1. Pu3UTl16C12O44 [C2/c]: ML-r2SCAN0 formation enthalpy -1.68 eV atom⁻¹
2. ZrSc2In2Ni2SnO12 [No. 4]: ML-r2SCAN+U modulus of rigidity 76 GPa
3. amorphous In59Ge6Te35 (at.%): ML-r2SCAN with HSE06's shift (remark: a learned potential made the glass; this method failed a lab check) estimated optical gap E_opt from Tauc extrapolation 0.29 eV
4. Rb2CuTaS4 [Fddd]: ML-r2SCAN+rVV10 (remark: without LO-TO splitting) highest-frequency Γ mode without LO–TO splitting 439 cm-1
5. CsBa7Bi3Se3 [R3], neutral Bi vacancy, Bi-rich: ML-r2SCAN+rVV10 formation enthalpy 3.11 eV
6. amorphous Al0.5Ta0.5O1.45P0.36 on GaN: ML-r2SCAN with hybrid band edges (remark: a learned potential made the glass; this method failed a lab check) conduction band offset (barrier for electrons) 1.75 eV
7. amorphous Hf0.38Si0.34Al0.28O1.697N0.108: ML-r2SCAN+rVV10 (remark: a learned potential made the glass) formation energy relative to the pure elements -3.17 eV atom⁻¹
8. amorphous Ge19Si14Te56Se11 (at.%): ML-r2SCAN with HSE06's shift (remark: a learned potential made the glass; this method failed a lab check) estimated optical gap E_opt from Tauc extrapolation 0.78 eV
9. Na3Al6In4As11 [I-4m2], (001) surface: ML-r²SCAN surface formation energy 0.46 J m-2
10. Cs2SnGe3O9 [Fddd]: ML-r2SCANh high-frequency dielectric constant 2.91
11. Sr4MgNi3F16 [No. 6]: ML-r2SCAN+U and HSE06 low-frequency dielectric constant 9.0
12. amorphous Hf0.7Mg0.3O0.94N0.506: ML-r²SCAN (remark: a learned potential made the glass) low-frequency dielectric constant 20.2
13. SiSe2 [No. 72], substitutional Br impurity at the Se site (BrSe): ML-DD-RSH-CAM (remark: further charges may be stable) charge-state transition level (+/0) referenced to the VBM 2.06 eV
14. junction between Al and AlAs grown on GaAs(001): ML-HSE06 + SOC (remark: this method failed a lab check) valence band offset (Al relative to AlAs) 0.08 eV
15. Cs2SnAsSe4 [No. 87]: ML-r2SCAN+rVV10 K0 16.7 GPa
16. YAlGeH [P4/nmm]: ML-HSE06 estimated VBM–CBM gap 0.00 eV